Output of a DFT surrogate for possibly hypothetical materials (not calculations).

Compound & Space group & System & Theory & Remark & Result \\
\hline
KMnTe2 & I-4m2 & (100) surface & ML-r2SCAN+rVV10 & - & electron work function 4.73 eV \\
LaInO3/PbSnO3 on LaInO3(001) & - & - & an ML model of a dielectric-dependent hybrid with spin–orbit coupling & this method failed a lab check & conduction band lineup (PbSnO3 measured from LaInO3) -1.43 eV \\